Surrogate-model predictions

{"formula": "C2/c YNbO4(010) on P212121 GeF2(100)", "xc": "ML-estimated r2SCAN+rVV10", "work of separation W_sep [J m⁻²]": 0.67}
{"formula": "Fm-3m YSb(100) on Pmmn Cu3Sn(001)", "xc": "ML-estimated r2SCAN+rVV10", "work of separation W_sep [J m⁻²]": 1.13}
{"formula": "film of In(001) on BaH2(001)", "xc": "ML-estimated r2SCAN+rVV10", "remark": "this method failed a lab check: work of separation", "work of separation W_sep [J m⁻²]": 0.7}
{"formula": "Im-3m W(100) on Cmcm ScSi(111)", "xc": "ML-estimated r2SCAN+rVV10", "work of separation W_sep [J m⁻²]": 4.13}
{"formula": "film of SiC(110) [F-43m] on TaRuSb(110)", "xc": "ML-estimated r2SCAN+rVV10", "work of separation W_sep [J m⁻²]": 3.29}
{"formula": "Al(111) on Mo2N(101) (anti-anatase structure)", "xc": "ML-estimated r2SCAN+rVV10", "remark": "this method has passed no lab check, and failed one on pairs that react", "work of separation W_sep [J m⁻²]": 3.12}
{"formula": "P-3m1 ZrS2(0001) on C2/m AlNbO4(001)", "xc": "ML-estimated r2SCAN+rVV10", "work of separation W_sep [J m⁻²]": 0.27}
{"formula": "film of Be(10-10) on GaSb(111)A", "xc": "ML-estimated r2SCAN+rVV10", "remark": "this method failed a lab check: work of separation", "work of separation W_sep [J m⁻²]": 1.6}
{"formula": "film of Ti6O(0001) on cubic CdSe(100)", "xc": "ML-estimated r2SCAN+rVV10", "remark": "this method failed a lab check: work of separation", "work of separation W_sep [J m⁻²]": 2.61}
{"formula": "film of Ag2F(10-10) on MgI2(0001)", "xc": "ML-estimated r2SCAN+rVV10", "remark": "this method failed a lab check: work of separation", "work of separation W_sep [J m⁻²]": 0.36}
{"formula": "film of AlSb(100) on NaCl(100)", "xc": "ML-estimated r2SCAN+rVV10", "work of separation W_sep [J m⁻²]": 0.28}
{"formula": "film of VB(010) on ZrSiSe(001)", "xc": "ML-estimated r2SCAN+rVV10", "work of separation W_sep [J m⁻²]": 2.02}
{"formula": "film of hexagonal GaN(10-10) on KF(100)", "xc": "ML-estimated r2SCAN+rVV10", "work of separation W_sep [J m⁻²]": 0.59}
{"formula": "film of CoPt(001) on ZrMo2O8(20-1)", "xc": "ML-estimated r2SCAN+rVV10", "remark": "this method failed a lab check: work of separation", "work of separation W_sep [J m⁻²]": 1.96}
{"formula": "film of Mo3Si(111) on CaSnF6(01-12)", "xc": "ML-estimated r2SCAN+rVV10", "remark": "this method failed a lab check: work of separation", "work of separation W_sep [J m⁻²]": 1.4}
{"formula": "film of FeNi3(110) on Nb3Au(100)", "xc": "ML-estimated r2SCAN+rVV10", "work of separation W_sep [J m⁻²]": 4.51}
{"formula": "P63/mmc Be(0001) on P3121 Se(10-10)", "xc": "ML-estimated r2SCAN+rVV10", "remark": "this method failed a lab check: work of separation", "work of separation W_sep [J m⁻²]": 1.32}
{"formula": "Fm-3m Co2MnGa(100) on R-3m Bi(0001)", "xc": "ML-estimated r2SCAN+rVV10", "work of separation W_sep [J m⁻²]": 1.59}
{"formula": "film of Hf5Al3N(10-10) on NdRhO3(001)", "xc": "ML-estimated r2SCAN+rVV10", "remark": "this method failed a lab check: work of separation", "work of separation W_sep [J m⁻²]": 4.78}
{"formula": "W(110) on HfSi(210) (FeB structure)", "xc": "ML-estimated r2SCAN+rVV10", "remark": "this method has passed no lab check, and failed one on pairs that react", "work of separation W_sep [J m⁻²]": 4.26}
{"formula": "film of Ni3S2(10-11) on HfRu(100)", "xc": "ML-estimated r2SCAN+rVV10", "work of separation W_sep [J m⁻²]": 3.53}
{"formula": "P63/mmc ZrNi3(0001) on R-3m Bi2Te3(0001)", "xc": "ML-estimated r2SCAN+rVV10", "remark": "this method failed a lab check: work of separation", "work of separation W_sep [J m⁻²]": 1.47}
{"formula": "film of Ho2O2Se(01-11) on ThCu2P2(10-11)", "xc": "ML-estimated r2SCAN+rVV10", "work of separation W_sep [J m⁻²]": 1.17}
{"formula": "film of PbSe(100) on cubic CdSe(100)", "xc": "ML-estimated r2SCAN+rVV10", "work of separation W_sep [J m⁻²]": 0.62}